# Approximate values from a learned model for real and hypothetical materials

## Ag₂La₂O₂SeTe (space group P4mm)
ML-r2SCAN results
estimated direct band gap with SOC: 1.45 eV

## trirutile lithium hexafluorotitanate
ML-r2SCAN results
estimated direct band gap: 5.13 eV

## BaI₉Pb₂Tl₃ (space group P1)
ML-r²SCAN shifted to the HSE06 gap+SOC results
optical anisotropy Δn in the long-wavelength limit: 0.080

## Ba₂S₂Se₂Ti (space group P2₁/m)
ML-r²SCAN+rVV10 shifted to the HSE06 gap results
direct absorption edge (α = 1 μm⁻¹): 2.97 eV

## CdMnSi2O6 (space group R3)
ML-r2SCAN results
maximum local magnetic moment: 4.1 μB

## Ag7In(P2O7)4 (space group C2)
ML-r2SCAN results
DOS at the Fermi level: 0.140 per eV per atom

## Fe₃MgO₄ (space group P-43m)
ML-r²SCAN+U results
maximum local magnetic moment: 3.45 μB

## Hf₂Rh₃Zn₂ (space group C2/m)
ML-r2SCAN results
ρ0λ along the best axis: 14.0 ×10⁻¹⁶ Ω m²

## Mg₂S₃Zn (space group Fdd2)
ML-r2SCAN results
longitudinal g_max: 72 mV m/N

## MgCuSn2SiAs5 (space group P1)
ML-r2SCAN results
ionic dielectric constant ε_ion: 2.26

## GeRh₄Sn₃Sr₂ (space group P-4m2)
ML-r2SCAN results
reflectance at 550 nm: 54.3 %

## GePtS₄ (space group C2/m)
ML-r²SCAN and r²SCAN+rVV10 results
ionic dielectric constant ε_ion: 4.09